| compound | symmetry | functional | absorption cross section per unit volume of a small sphere in water from 400 to 700 nm [μm²/μm³] |
|---|---|---|---|
| MgLa2Sr | P4/mmm | ML-r2SCAN meta-GGA | 27.3 |
| CuNiMg4 | P6222 | ML-r2SCAN meta-GGA | 13.1 |
| La2TiIr4Sn3 | P-4m2 | ML-r2SCAN meta-GGA | 12.6 |
| ZrNbSeIr | P-3m1 | ML-r2SCAN meta-GGA | 11.0 |
| SrCa2Bi3Sb6Pd3 | Pmn21 | ML-r²SCAN+rVV10 | 15.2 |
| Au3Cd2LuSr2 | Pm-3m | ML-r2SCAN meta-GGA | 35.4 |
| Pt24Ir3In9Zr2Hf | Cm | ML-r2SCAN meta-GGA | 12.7 |
| Ti2Nb6Mo | P-1 | ML-r2SCAN meta-GGA | 13.5 |
| BaC4Sb2 | R-3m | ML-r²SCAN+rVV10 | 20.0 |
| Y7Ba2 | P-62m | ML-r2SCAN meta-GGA | 22.4 |
| Pt4Hf2YGe4 | Immm | ML-r2SCAN meta-GGA | 9.8 |
| Ga3IrAl3 | C2/m | ML-r2SCAN meta-GGA | 9.9 |
| Ag6HfB8 | R-3 | ML-r2SCAN meta-GGA | 19.1 |
| Zn3RhBa | Imma | ML-r2SCAN meta-GGA | 20.2 |
| Zn4Pd | Ccce | ML-r2SCAN meta-GGA | 14.2 |
| Al4Ga3 | Immm | ML-r2SCAN meta-GGA | 2.11 |